K3BaEu2BiSb2 [Amm2, #38] was studied in ML-HSE06, where its predicted energy band gap equals 1.2 eV.

Within ML-HSE06, ZnBeSeS [R3m, #160] is found to have a predicted energy band gap of 3.5 eV.

Within ML-HSE06, SnIn2O4 [I-4m2, #119] is found to have a predicted energy band gap of 1.4 eV.

Within ML-G0W0 with spin-orbit coupling, RbTcO3 [P-1, #2] is found to have a predicted energy band gap of 2.9 eV.

Ca(N3)2 [Fddd, #70] was studied in ML-HSE06 with spin-orbit coupling, where its predicted energy band gap equals 4.8 eV.

Sr2PuO2(AsO4)2 [C2/m, #12] was studied in ML-HSE06, where its predicted energy band gap equals 3.4 eV.

Mo3S4 [P-1, #2] was studied in ML-HSE06, where its predicted energy band gap equals 0.0 eV.

Within ML-HSE06, RhBiF6 [Fm-3m, #225] is found to have a predicted energy band gap of 3.6 eV.

LiAgSc2O4 [P-3m1, #164] was studied in ML-HSE06, where its predicted energy band gap equals 4.1 eV.

Within ML-QSGW, Al4Ga2Ni3O12 [P21] is found to have a predicted energy band gap of 6.7 eV.

Within ML-HSE06, InAl2Sb3 [Amm2, #38] is found to have a predicted energy band gap of 1.4 eV.

Lu3Y5O12 [P1, #1] was studied in ML-HSE06, where its predicted energy band gap equals 5.6 eV.

Sc5CoOs3O16 [P-1, #2] was studied in ML-HSE06, where its predicted energy band gap equals 1.6 eV.

Within ML-DD-r²SCANH with spin-orbit coupling, KAuCa2Cl6 [Pa-3, #205] is found to have a predicted energy band gap of 6.9 eV.

NiVTe2 [P21/c, #14] was studied in ML-HSE06, where its predicted energy band gap equals 0.1 eV.

Within ML-HSE06, K3TaO4 [P2/c, #13] is found to have a predicted energy band gap of 5.5 eV.